Properties predicted by machine learning (not calculations).

Formula & Symmetry & Functional & Birefringence at long wavelengths \\
\hline
MgCo2Cl6 & P-3 & ML-r²SCAN+U shifted to the HSE06 gap & 0.040 \\
ScH4GaF4 & R3m, No. 160 & ML-r²SCAN+rVV10 shifted to the HSE06 gap & 0.070 \\
CdCaRb2F6 & P4/mcc, No. 124 & ML-r²SCAN shifted to the HSE06 gap & 0.0021 \\
Sr3Mg3Cr2N6 & P2221 & ML-r²SCAN shifted to the HSE06 gap & 0.251 \\
TlKBr4 & P212121, No. 19 & ML-r²SCAN+rVV10 shifted to the HSE06 gap & 0.029 \\
NaBiZn2F8 & I4/mmm & ML-r²SCAN shifted to the HSE06 gap+SOC & 0.0145 \\
NbTiFeO6 & P42nm & ML-r²SCAN+U shifted to the HSE06 gap & 0.106 \\
K2CsSiF7 & P4/mbm, No. 127 & ML-r²SCAN shifted to the HSE06 gap & 0.0034 \\